Predictions of a model fitted to DFT for real and hypothetical materials (not simulated directly)

Crystal, Functional, Unrelaxed work of separation [J/m²]
monolayer WSi2N4/ZrSiSe, ML-r2SCAN+rVV10, 0.31